Values estimated by a neural network for real and hypothetical materials (not first-principles results)

Q: What does ML-r2SCAN on a learned potential's paths give for N vacancy migration in cubic ZrN (Fm-3m) (path: the easiest)?
A: The activation energy for migration is 3.2 eV.